Surrogate-model predictions

cubic VIr3(110)/trigonal BaSb2O6(10-11) stack
functional: ML-r2SCAN+rVV10
remark: this method failed a lab check: work of separation
work of separation: 2.54 J m⁻²

film of Os(0001) on fluorite-structured BaF2(111)
functional: ML-r2SCAN+rVV10
remark: this method failed a lab check: a work of adhesion's change between two substrates
work of separation: 0.67 J m⁻²

Fm-3m ScSb(100) on Fm-3m Cs2ZrCl6(110)
functional: ML-r2SCAN+rVV10
remark: this method failed a lab check: work of separation
work of separation: 0.24 J m⁻²

hexagonal Zr5Si3(10-11)/tetragonal Ta2Ni(101) stack
functional: ML-r2SCAN+rVV10
work of separation: 4.34 J m⁻²